Estimates, from a fitted model

Table. ML-estimated coefficient of linear thermal expansion [ppm/°C].
CsBaBr$_{3}$ | 38.5
Al$_{6}$P | 14.0
B$_{1.045}$C$_{0.055}$Rh | 7.8
NaBa2MnN4 (space group P21/m) | 15.3
Co$_{0.9}$Pt$_{0.1}$ | 11.7
As$_{1.6}$P$_{0.4}$Se$_{3}$ | 22.2
Ca$_{2}$YTaO$_{6}$ | 9.2
AlC$_{2}$Sn | 7.4
Tb$_{2}$AlP$_{3}$O$_{12}$ | 7.6
CuZn$_{2}$GaSe$_{4}$ | 8.9
KYMo2O8 | 14.3
V$_{2}$Sr$_{4}$O$_{9}$ | 12.4
Li$_{3}$Al$_{2}$O$_{4}$ | 12.5
CoHSe2 | 14.6
Fe$_{1.8}$Tl$_{0.2}$N$_{0.91}$ | 12.7
Co$_{4}$GeC$_{4}$ | 9.3